Machine-learning estimates, not calculations

## 4H-silicon carbide, diffusion of silicon-site oxygen via silicon vacancies, -1 charge state
ML-r2SCAN meta-GGA results
migration barrier: 6.55 eV